Approximate values from a learned model for materials that may not exist (not simulated directly).

Calculations on LaAl0.5Y0.5O3/LaSc0.5In0.5O3 on LaInO3(001) with an ML model of a dielectric-dependent hybrid+SOC (remark: this method failed a lab check) yield a valence-band offset (first layer minus the second layer) of -0.04 eV. Calculations on the strontium hafnate–barium titanate heterointerface, coherently strained to (001)-oriented Sr₀.₅Pb₀.₅SnO₃ with an ML model of a dielectric-dependent hybrid+SOC (remark: this method failed a lab check) yield a valence-band offset (first layer minus the second layer) of -0.87 eV. With an ML model of a dielectric-dependent hybrid+SOC, we obtain for β-Al0.5In0.5GaO3/β-AlIn0.25Ga0.75O3 on β-Al0.75Ga1.25O3(−201) (remark: this method failed a lab check) a valence-band offset (first layer minus the second layer) of 0.49 eV. Calculations on the PbHfₓTi₁₋ₓO₃ (x = 0.25)–LaₓY₁₋ₓLuO₃ (x = 0.5) heterointerface, coherently strained to (001)-oriented Ba₀.₅Sr₀.₅HfO₃ with an ML model of a dielectric-dependent hybrid+SOC (remark: this method failed a lab check) yield a valence-band offset (first layer minus the second layer) of 0.55 eV. With an ML model of a dielectric-dependent hybrid+SOC, we obtain for the strontium stannate–calcium metagermanate heterointerface, coherently strained to (001)-oriented YLuO₃ (remark: this method failed a lab check) a valence-band offset (first layer minus the second layer) of -0.60 eV. Calculations on the barium titanate–BaₓCa₁₋ₓSnO₃ (x = 0.5) heterointerface, coherently strained to (001)-oriented BiSc₀.₂₅Lu₀.₇₅O₃ with an ML model of a dielectric-dependent hybrid+SOC (remark: this method failed a lab check) yield a valence-band offset (first layer minus the second layer) of 1.01 eV. Calculations on YAl0.25In0.75O3/PbHfO3 on SrZrO3(001) with an ML model of a dielectric-dependent hybrid+SOC (remark: this method failed a lab check) yield a valence-band offset (first layer minus the second layer) of -0.69 eV. Calculations on the strontium titanate–K₀.₅Na₀.₅Nb₀.₅Sb₀.₅O₃ heterointerface, coherently strained to (001)-oriented BaTiO₃ with an ML model of a dielectric-dependent hybrid+SOC (remark: this method failed a lab check) yield a valence-band offset (first layer minus the second layer) of 0.63 eV. Calculations on the lanthanum indate–BaSnₓTi₁₋ₓO₃ (x = 0.25) heterointerface, coherently strained to (001)-oriented LaInO₃ with an ML model of a dielectric-dependent hybrid+SOC (remark: this method failed a lab check) yield a valence-band offset (first layer minus the second layer) of 0.00 eV. With an ML model of a dielectric-dependent hybrid+SOC, we obtain for the LaₓY₁₋ₓAlO₃ (x = 0.5)–barium zirconate heterointerface, coherently strained to (001)-oriented Ba₀.₅Sr₀.₅TiO₃ (remark: this method failed a lab check) a valence-band offset (first layer minus the second layer) of 0.21 eV. With an ML model of a dielectric-dependent hybrid+SOC, we obtain for the KₓAg₁₋ₓNbO₃ (x = 0.5)–strontium stannate heterointerface, coherently strained to (001)-oriented KTaO₃ (remark: this method failed a lab check) a valence-band offset (first layer minus the second layer) of 1.01 eV. With an ML model of a dielectric-dependent hybrid+SOC, we obtain for the potassium niobate–SrSnₓTi₁₋ₓO₃ (x = 0.25) heterointerface, coherently strained to (001)-oriented SrTiO₃ (remark: this method failed a lab check) a valence-band offset (first layer minus the second layer) of 0.00 eV. With an ML model of a dielectric-dependent hybrid+SOC, we obtain for the calcium zirconate–lead metastannate heterointerface, coherently strained to (001)-oriented KNbO₃ (remark: this method failed a lab check) a valence-band offset (first layer minus the second layer) of -0.93 eV. Calculations on the β-Al₁.₂₅In₀.₂₅Ga₀.₅O₃–β-(InₓGa₁₋ₓ)₂O₃ (x = 0.125) heterointerface, coherently strained to (001)-oriented β-AlIn₀.₂₅Ga₀.₇₅O₃ with an ML model of a dielectric-dependent hybrid+SOC (remark: this method failed a lab check) yield a valence-band offset (first layer minus the second layer) of -0.24 eV. With an ML model of a dielectric-dependent hybrid+SOC, we obtain for PbZrO3/LaScO3 on GdScO3(001) (remark: this method failed a lab check) a valence-band offset (first layer minus the second layer) of 0.83 eV. With an ML model of a dielectric-dependent hybrid+SOC, we obtain for the La₀.₅Y₀.₅Al₀.₂₅In₀.₇₅O₃–lanthanum scandate heterointerface, coherently strained to (001)-oriented BiSc₀.₇₅In₀.₂₅O₃ (remark: this method failed a lab check) a valence-band offset (first layer minus the second layer) of 0.12 eV. With an ML model of a dielectric-dependent hybrid+SOC, we obtain for the yttrium indium oxide–silver tantalate heterointerface, coherently strained to (001)-oriented NaSbO₃ (remark: this method failed a lab check) a valence-band offset (first layer minus the second layer) of -0.46 eV. Calculations on the β-Al₀.₅In₀.₂₅Ga₁.₂₅O₃–β-AlₓIn₁₋ₓGaO₃ (x = 0.75) heterointerface, coherently strained to (010)-oriented β-In₀.₂₅Ga₁.₇₅O₃ with an ML model of a dielectric-dependent hybrid+SOC (remark: this method failed a lab check) yield a valence-band offset (first layer minus the second layer) of 0.08 eV. Calculations on SrZrO3/KNbO3 on KTaO3(001) with an ML model of a dielectric-dependent hybrid+SOC (remark: this method failed a lab check) yield a valence-band offset (first layer minus the second layer) of -0.45 eV. With an ML model of a dielectric-dependent hybrid+SOC, we obtain for BaZrO3/Ca0.5Pb0.5ZrO3 on CaZr0.75Ti0.25O3(001) (remark: this method failed a lab check) a valence-band offset (first layer minus the second layer) of -1.52 eV. Calculations on the β-Al₀.₇₅In₀.₅Ga₀.₇₅O₃–β-Ga₂O₃ heterointerface, coherently strained to (2̄01)-oriented β-Al₀.₅Ga₁.₅O₃ with an ML model of a dielectric-dependent hybrid+SOC (remark: this method failed a lab check) yield a valence-band offset (first layer minus the second layer) of 0.34 eV. With an ML model of a dielectric-dependent hybrid+SOC, we obtain for the β-Al₀.₂₅In₀.₅Ga₁.₂₅O₃–β-(AlₓGa₁₋ₓ)₂O₃ (x = 0.375) heterointerface, coherently strained to (010)-oriented β-Al₀.₂₅Ga₁.₇₅O₃ (remark: this method failed a lab check) a valence-band offset (first layer minus the second layer) of 0.15 eV. Calculations on the β-(InₓGa₁₋ₓ)₂O₃ (x = 0.25)–β-Al₁.₂₅In₀.₅Ga₀.₂₅O₃ heterointerface, coherently strained to (2̄01)-oriented β-Al₀.₅In₀.₅GaO₃ with an ML model of a dielectric-dependent hybrid+SOC (remark: this method failed a lab check) yield a valence-band offset (first layer minus the second layer) of 0.26 eV. Calculations on the SrₓPb₁₋ₓZrO₃ (x = 0.5)–calcium zirconate heterointerface, coherently strained to (001)-oriented KNbO₃ with an ML model of a dielectric-dependent hybrid+SOC (remark: this method failed a lab check) yield a valence-band offset (first layer minus the second layer) of 1.33 eV. With an ML model of a dielectric-dependent hybrid+SOC, we obtain for the β-(AlₓGa₁₋ₓ)₂O₃ (x = 0.75)–β-AlInₓGa₁₋ₓO₃ (x = 0.25) heterointerface, coherently strained to (2̄01)-oriented β-Al₀.₅Ga₁.₅O₃ (remark: this method failed a lab check) a valence-band offset (first layer minus the second layer) of -0.37 eV. With an ML model of a dielectric-dependent hybrid+SOC, we obtain for BaSnO3/SrHf0.5Ti0.5O3 on PrScO3(001) (remark: this method failed a lab check) a valence-band offset (first layer minus the second layer) of -0.45 eV. Calculations on NaSbO3/Ba0.5Sr0.5Hf0.25Ti0.75O3 on YGa0.75Lu0.25O3(001) with an ML model of a dielectric-dependent hybrid+SOC (remark: this method failed a lab check) yield a valence-band offset (first layer minus the second layer) of -0.99 eV. Calculations on the LaAlₓSc₁₋ₓO₃ (x = 0.5)–BaₓPb₁₋ₓSnO₃ (x = 0.5) heterointerface, coherently strained to (001)-oriented AgNbO₃ with an ML model of a dielectric-dependent hybrid+SOC (remark: this method failed a lab check) yield a valence-band offset (first layer minus the second layer) of -0.12 eV. Calculations on the LaAlₓY₁₋ₓO₃ (x = 0.25)–potassium niobate heterointerface, coherently strained to (001)-oriented KTaO₃ with an ML model of a dielectric-dependent hybrid+SOC (remark: this method failed a lab check) yield a valence-band offset (first layer minus the second layer) of -0.09 eV. With an ML model of a dielectric-dependent hybrid+SOC, we obtain for the β-(AlₓIn₁₋ₓ)₂O₃ (x = 0.75)–β-(AlₓGa₁₋ₓ)₂O₃ (x = 0.375) heterointerface, coherently strained to (010)-oriented β-In₀.₂₅Ga₁.₇₅O₃ (remark: this method failed a lab check) a valence-band offset (first layer minus the second layer) of -0.29 eV. With an ML model of a dielectric-dependent hybrid+SOC, we obtain for the BaHfₓTi₁₋ₓO₃ (x = 0.5)–CaZrₓSn₁₋ₓO₃ (x = 0.75) heterointerface, coherently strained to (001)-oriented PrScO₃ (remark: this method failed a lab check) a valence-band offset (first layer minus the second layer) of 0.47 eV. Calculations on Ba0.5Sr0.5Zr0.25Hf0.75O3/LaScO3 on GdLuO3(001) with an ML model of a dielectric-dependent hybrid+SOC (remark: this method failed a lab check) yield a valence-band offset (first layer minus the second layer) of -0.50 eV.